Properties predicted by machine learning (not calculations).

We ran ML-DFT-r2SCAN on a neutral vacant copper site (VCu) in CoCuInTm (F-43m) (Cu-rich) and found that its ΔEf is 0.34 eV.
When amorphous Ge16As21Te13S50 (at.%) is calculated with ML-DFT-HSE06 (remark: a learned potential made the glass), the estimated gap without tail states is 2.35 eV.
We ran ML-DFT-r2SCAN on BaPt (Cmcm) and found that its electron-phonon resistivity at 300 K is 40.2 uOhm cm.
We ran ML-DFT-HSE06 on Ba4Br15Ca2Cs3 (C2) and found that its estimated band gap is 5.57 eV.